# Predictions of a model fitted to DFT

ML-r2SCAN+U shifted to the HSE06 gap predicts that Cs2LaCeF8 (I-4) has an efficiency of an ideal solar cell 0.5 μm thick by direct absorption of 0.0 %.